P6/mmm ScB₂(11-20)/F-43m InAs(110) interface
functional: ML-r2SCAN+rVV10 with HSE06 band edges
remark: this method failed a lab check
electron barrier: -0.43 eV

Fd-3m LiZn(100) on Fm-3m Li3Sb(111)
functional: ML-r2SCAN+rVV10 with HSE06 band edges
remark: this method failed a lab check
electron barrier: 0.53 eV

Cmcm CaTi₂O₄(001)/R-3m LiCoO₂(0001) interface
functional: ML-r2SCAN+rVV10 with HSE06 band edges
remark: this method failed a lab check
electron barrier: 1.01 eV

Fm-3m Au(111)/I-42m Cu₂HgGeS₄(001) interface
functional: ML-r2SCAN+rVV10 with HSE06 band edges
remark: this method failed a lab check
electron barrier: 0.27 eV